{"compound": "ThCuRbTe3", "space_group": "Cmcm, no. 63", "method": "ML-r²SCAN+rVV10", "effective hole mass [m₀]": 0.83}
{"compound": "(20-1) Sn2PaCs3Te6 surface", "space_group": "C2/m, no. 12", "method": "ML-r²SCAN+rVV10", "E_surf [J m-2]": 0.28}
{"compound": "warwickite MgGaO4B", "method": "ML-r2SCAN", "effective hole mass [m₀]": 3.3}
{"compound": "Ta2N3F", "space_group": "C2/m", "method": "ML-r2SCAN", "CBM effective mass [m₀]": 0.96}
{"compound": "Al0.5625Ga0.4375As0.3125Sb0.6875/In0.6875Ga0.3125As0.4375Sb0.5625 on InAs(001)", "method": "ML-HSE06 with spin–orbit coupling", "remark": "this method failed a lab check", "conduction band step from the first layer to the second layer [eV]": -0.81}
{"compound": "Si1−xGex (x = 0.625)/Si interface, pseudomorphic on Si0.53125Ge0.46875(001)", "method": "ML-HSE06 with spin–orbit coupling", "remark": "this method failed a lab check", "valence band step from the second layer to the first layer [eV]": 0.41}
{"compound": "Si with an a-PScO4 overlayer", "method": "ML-r²SCAN with hybrid band edges", "remark": "a learned potential made the glass; this method failed a lab check", "ΔEc (insulator relative to the semiconductor) [eV]": 2.69}
{"compound": "BaO(100) on a BaS3(100) substrate, coincidence cell 2", "method": "ML-r²SCAN+rVV10", "remark": "this method failed a lab check", "work of separation W_sep [J m-2]": 0.31}
{"compound": "(001) CuBS2 surface", "space_group": "P21, no. 4", "system": "from the bulk band edges", "method": "ML-r²SCAN+rVV10", "ionisation energy [eV]": 5.48}
{"compound": "NbB2 on CdTe(001)", "method": "ML-r2SCAN", "specific interface energy γi [J m-2]": 1.25}
{"compound": "grossite Al4CaO7", "method": "ML-r2SCAN", "optical dielectric constant": 2.68}
{"compound": "PdSe2 monolayer/Al(111) interface", "method": "ML-r²SCAN+rVV10", "unrelaxed work of separation W_sep [J m-2]": 2.28}
{"compound": "PdLi2C2", "space_group": "P-3m1, no. 164", "method": "ML-HSE06", "optical dielectric constant": 7.70}
{"compound": "amorphous Si80Al12Co8 oxynitride with 49% N", "method": "ML-r²SCAN+rVV10", "remark": "a learned potential made the glass", "volumetric mass density [g/cm³]": 2.94}
{"compound": "Al0.75Ga0.25P0.8125Sb0.1875/Si interface, pseudomorphic on Si(001)", "method": "ML-HSE06 with spin–orbit coupling", "remark": "this method failed a lab check", "conduction band step from the first layer to the second layer [eV]": -0.12}
{"compound": "BaCaSiO4", "space_group": "P21/m", "system": "Sb on Si's site", "method": "ML-HSE06", "remark": "further charges may be stable", "(0/−) defect level above the top of the valence band [eV]": 3.66}